Compound & Symmetry & Theory & Energy of adsorption of CO from the D4-corrected HSE06 hybrid functional [eV] \\
\hline
Bi6O20P4Sr(0 0 1) surface & P-1 & an ML model of the study of adsorption in HSE06+D4 (starting from r2SCAN's structures) & -0.30 \\